# Output of a DFT surrogate for materials that may not exist (not calculations)

| Compound | Space group | Method | Interband imaginary permittivity ε″ at 1.5 eV |
|---|---|---|---|
| Ti2MnC2H | Amm2 | ML-DFT (r2SCAN) | 19.9 |